Machine-learning estimates, not calculations

Crystal	Space group	Case	Theory	Association energy for E<sub>F</sub> = E<sub>v</sub> + E<sub>g</sub>/2 (energy released on pairing) [eV]
HfO2	Pca21	Sc on Hf's site next to Se on O's site	ML-HSE06	0.23